Values estimated by a neural network for materials that may not exist (not calculations).

1. CsVO2 (P21/m): ML-r2SCAN meta-GGA bulk modulus 47.2 GPa
2. ZnPbF4 (C2/c, No. 15): ML-r2SCAN+U electron effective mass 0.83 m_e
3. a-Nb0.26Te0.27Se0.47: ML-r2SCAN meta-GGA (remark: a learned potential made the glass) static dielectric constant 19.3
4. ZnHgSiS4 (I-4, No. 82), S(Zn) center: ML-HSE06 hybrid DFT (remark: further charges may be stable) transition level above valence band (0/-1) 1.83 eV
5. TaSnAgO5 (C2/c, No. 15): ML-r2SCAN meta-GGA bulk modulus 112 GPa
6. FeMnSiGeSb2O12 (C2/m, No. 12): ML-r2SCAN+U and HSE06 static dielectric constant 14.4
7. VCu2RbS4 (Ama2, No. 40), Cl(S) center: ML-HSE06 hybrid DFT (remark: further charges may be stable) transition level above valence band (+1/0) 0.58 eV
8. MgNi6Sn (P-6m2): ML-r2SCAN meta-GGA bulk modulus 166 GPa
9. Al5Pd (P-3m1, No. 164): ML-r2SCAN+rVV10 predicted band gap 0.00 eV
10. Ti35NiN36 (P4/mmm, No. 123): ML-r2SCAN meta-GGA predicted band gap 0.00 eV
11. CuGaO2(01-12)/Sr3Ti2O7(001) stack: ML-r2SCAN+rVV10 with HSE06 band edges valence offset (film less substrate) 1.27 eV
12. amorphous Al0.9Pr0.1O1.5 on GaN: ML-r2SCAN with hybrid band edges (remark: a learned potential made the glass; this method failed a lab check; 4f levels left out) electron barrier 2.49 eV
13. Rb2TeI6 (P21/c), I vacancy: ML-r2SCAN+rVV10 with HSE06 band edges (remark: further charges may be stable) transition level above valence band (0/-1) 1.45 eV
14. HgMgGe2P4 (P-4b2, No. 117): ML-HSE06 hybrid DFT predicted band gap 1.01 eV
15. Sb2Se2S (Pnma, No. 62), (101)-oriented surface: ML-r2SCAN+rVV10 surface energy 0.27 J/m2
16. Ga(010) on a BaSO4(100) substrate: ML-r2SCAN+rVV10 (remark: this method failed a lab check) work of separation 0.40 J/m²